Estimated by a model fitted to DFT

GaN (P63mc), Sn(i)^0, wurtzite by ML-estimated HSE06 → migration barrier 1.37 eV
α-Al2O3, As substituting for Al next to Ca substituting for Al by ML-HSE06 (remark: shallow levels aren't counted) → +2/+1 ionization level above the VBM 0.33 eV